Machine-learning estimates, not calculations

F migration by the vacancy mechanism in SiC (P63mc) (4H, on C's site, paired with a vacancy of C, charge -1) was studied in ML-predicted r2SCAN meta-GGA, where its migration barrier equals 3.7 eV.
Interstitial Hf (Hf$_\text{i}$) diffusion in bixbyite Y$_{2}$O$_{3}$ (Ia$\bar{3}$, No. 206) (q = +4) was studied in ML-r2SCAN meta-GGA, where its migration barrier equals 2.05 eV.